## SrCa2N2 (Ibca)
ML-HSE06 hybrid DFT results
optical permittivity ε_opt: 5.3

## ScGaHfO5 (C2/c)
ML-r2SCAN meta-GGA results
clamped-ion permittivity ε_∞ computed with the r2SCAN functional: 4.0

## Sn2SiS4 (Pmmn)
ML-HSE06 hybrid DFT results
optical permittivity ε_opt: 7.1

## Cd3MgTe4 (I-42m)
ML-r2SCAN meta-GGA results
clamped-ion permittivity ε_∞ computed with the r2SCAN functional: 6.6

## ThSeS3 (Ama2)
ML-HSE06 hybrid DFT results
optical permittivity ε_opt: 5.7

## Fr6MgZr3Zn2O12 (I-4)
ML-r2SCAN meta-GGA results
clamped-ion permittivity ε_∞ computed with the r2SCAN functional: 3.4

## SrBa3Ge2 (Pmc21)
ML-r2SCAN meta-GGA results
optical permittivity ε_opt: 16

## CuSiAlTe3 (Cm)
ML-r²SCAN and r²SCAN+rVV10 results
optical permittivity ε_opt: 10

## Pu2Mg10Se2S9O2 (I4cm)
ML-r²SCAN+U and PBEsol+U results
optical permittivity ε_opt: 5.8

## Cs2Pt(CN)4 (P1)
ML-r²SCANh results
optical permittivity ε_opt: 2.6

## Cs2Al2SnTeO9 (P21/m)
ML-HSE06 hybrid DFT results
optical permittivity ε_opt: 2.9

## C13H11NS2 (P-1)
ML-r2SCAN meta-GGA results
optical permittivity ε_opt: 3.4

## Pb2CrF7 (P21/c)
ML-r²SCAN+U and HSE06 results
optical permittivity ε_opt: 3.0

## BaLa4As4S (P2)
ML-r2SCAN meta-GGA results
clamped-ion permittivity ε_∞ computed with the r2SCAN functional: 12

## LaGaP2 (R3m)
ML-HSE06 hybrid DFT results
optical permittivity ε_opt: 12

## P4O6 (Fd-3m)
ML-r2SCAN meta-GGA results
clamped-ion permittivity ε_∞ computed with the r2SCAN functional: 2.6

## MgTiOF4 (Pca21)
ML-HSE06 hybrid DFT results
optical permittivity ε_opt: 2.5

## Sr6CdTi(AlO3)6 (R-3)
ML-r2SCAN meta-GGA results
optical permittivity ε_opt: 3.2

## La4Ni2TeAs2O15 (Cc)
ML-r2SCAN meta-GGA results
optical permittivity ε_opt: 4.3

## Y4Sc2OsPdO12 (P-1)
ML-r²SCAN and HSE06 results
optical permittivity ε_opt: 4.8

## Sb2As2Te5S (P1)
ML-r²SCAN and HSE06 results
optical permittivity ε_opt: 23

## Ca3Ge9B36N (R3m)
ML-r2SCAN meta-GGA results
optical permittivity ε_opt: 9

## Ba2Y2O5 (Ima2)
ML-r²SCANh results
optical permittivity ε_opt: 3.6

## Sr2HfCr8In2Ag2S20 (F-43m)
ML-r²SCAN and HSE06 results
optical permittivity ε_opt: 7.2